Sc2Si2O7 (space group Fd-3m), Mn on Sc's site by ML-HSE06 (remark: further charges may be stable) -> transition level below conduction band (0/-1) 3.24 eV
Ga3AlP4 (space group No. 121), O on the P site by ML-HSE06 (remark: further charges may be stable) -> transition level below conduction band (0/-1) 0.69 eV
Cu2HgSnS4 (space group Pmn21), Sn on Hg's site by ML-r²SCAN with HSE06 band edges (remark: further charges may be stable) -> transition level below conduction band (0/-1) 0.01 eV
InAsO4 (space group P3121), interstitial O by ML-HSE06 (remark: further charges may be stable) -> transition level below conduction band (0/-1) 1.35 eV